Calculated results with some random noise added

Crystal, Symmetry, System, Functional, Remark, Result
monoclinic HfO2, P21/c, La on Hf's site next to Sr on Hf's site, approximate HSE06, the host may rearrange around La_Hf–Sr_Hf(0); the host may rearrange around La_Hf–Sr_Hf(-1), (0/-) level relative to the valence band maximum 0.42 eV
zinc-blende ZnS, F-43m, Na on Zn's site next to a vacancy of Zn, approximate HSE06, Na_Zn–v_Zn can rearrange into a lower defect, (-/3-) level relative to the valence band maximum 1.66 eV
GaAs, -, Ga_As, approximate HSE06, -, (-/2-) level relative to the valence band maximum 0.58 eV
β-Ga2O3, No. 12, Be_Ga–N_O, approximate HSE06, Be_Ga–N_O(+1) is lower with its parts further apart, (+/-) level relative to the valence band maximum 1.92 eV